# Surrogate-model predictions for known or invented materials (not first-principles results)

ML-r²SCAN gives glassy tantalum zirconium oxynitride (Zr/(Ta+Zr) = 0.06, N/(N+O) = 0.39) (remark: a learned potential made the glass) a static dielectric constant ε0 of 25.
ML-r²SCAN gives amorphous Nb83Ta12Zr5 oxide (remark: a learned potential made the glass) a static dielectric constant ε0 of 24.
ML-r²SCAN gives amorphous Si56B26Al18 oxide (remark: a learned potential made the glass) a static dielectric constant ε0 of 4.1.
ML-r²SCAN gives glassy Mg0.42Ta0.4Hf0.18O1.78 (remark: a learned potential made the glass) a static dielectric constant ε0 of 16.
ML-r²SCAN gives glassy Zr0.44Hf0.33Al0.23O1.89 (remark: a learned potential made the glass) a static dielectric constant ε0 of 19.
ML-r²SCAN gives glassy Al0.53Ti0.27Hf0.2O1.73 (remark: a learned potential made the glass) a static dielectric constant ε0 of 15.
ML-r²SCAN predicts that amorphous Hf49W26S25 oxide (remark: a learned potential made the glass) has a static dielectric constant ε0 of 10.
ML-r²SCAN predicts that glassy aluminum silicon oxynitride (Si/(Al+Si) = 0.38, N/(N+O) = 0.14) (remark: a learned potential made the glass) has a static dielectric constant ε0 of 7.3.
ML-r²SCAN gives glassy Ge0.21Si0.14Se0.55S0.1 (remark: a learned potential made the glass) a static dielectric constant ε0 of 8.
ML-r²SCAN gives glassy Si0.49Al0.31Bi0.2O1.75 (remark: a learned potential made the glass) a static dielectric constant ε0 of 8.
ML-r²SCAN predicts that glassy Si0.17Te0.39Se0.44 (remark: a learned potential made the glass) has a static dielectric constant ε0 of 13.
ML-r²SCAN gives glassy Al0.63Hf0.24La0.13O1.62 (remark: a learned potential made the glass) a static dielectric constant ε0 of 13.
ML-r²SCAN gives glassy Ge0.82Zn0.18O1.82 (remark: a learned potential made the glass) a static dielectric constant ε0 of 7.3.
ML-r²SCAN predicts that amorphous Si63Zr20Fe17 oxynitride with 44% N (remark: a learned potential made the glass) has a static dielectric constant ε0 of 11.
ML-r²SCAN gives glassy Al0.35Nb0.33Ba0.32O1.67 (remark: a learned potential made the glass) a static dielectric constant ε0 of 13.
ML-r²SCAN predicts that glassy Hf0.54La0.19Y0.15Al0.12O1.77 (remark: a learned potential made the glass) has a static dielectric constant ε0 of 19.
ML-r²SCAN gives glassy Ga0.57In0.27Zn0.16Ox (remark: a learned potential made the glass) a static dielectric constant ε0 of 13.
ML-r²SCAN gives glassy silicon aluminum oxynitride (Al/(Si+Al) = 0.39, N/(N+O) = 0.45) (remark: a learned potential made the glass) a static dielectric constant ε0 of 8.
ML-r²SCAN gives amorphous La54Hf37Pb6S3 oxide (remark: a learned potential made the glass) a static dielectric constant ε0 of 23.
ML-r²SCAN gives glassy Ta0.77W0.15Ti0.08O2.54 (remark: a learned potential made the glass) a static dielectric constant ε0 of 19.
ML-r²SCAN predicts that glassy tantalum magnesium oxynitride (Mg/(Ta+Mg) = 0.45, N/(N+O) = 0.94) (remark: a learned potential made the glass) has a static dielectric constant ε0 of 19.
ML-r²SCAN predicts that amorphous Zr58Nb38Ti4 oxynitride with 21% N (remark: a learned potential made the glass) has a static dielectric constant ε0 of 27.
ML-r²SCAN gives glassy Ca0.81Al0.19O1.1 (remark: a learned potential made the glass) a static dielectric constant ε0 of 13.
ML-r²SCAN gives glassy aluminum boron yttrium oxynitride (B/(Al+B+Y) = 0.32, Y/(Al+B+Y) = 0.11, N/(N+O) = 0.45) (remark: a learned potential made the glass) a static dielectric constant ε0 of 9.